Estimates, from a fitted model

Columns: ML-estimated volume modulus [GPa]; ML-estimated enthalpy of formation from the elements [eV/atom]; ML-estimated melting point [K]; ML-estimated average atomic volume [Å³]
Er0.94Bi0.06HO2: 111 -2.78 1600 10.95
orthorhombic DyRhO3: 199 -2.50 2100 11.38
SrMgO3 (Pnma): 105 -2.54 1600 12.32
Sm2BaGa2O7: 142 -3.11 1900 13.41
Mn0.9Co0.1B4: 242 -0.27 2000 7.36
HfNbIW: 85 -0.37 2100 21.4
TlCu2PSe4: 43.6 -0.27 860 23.6
SnFeCoPt: 180 -0.24 1400 14.59